compound	symmetry	functional	colour parameter L*
Al1 Ir3 Sb4 Tl2	P-4m2, #115	ML-r²SCAN	73.0
Co3 Ti1	I4/mmm, #139	ML-r²SCAN	81.4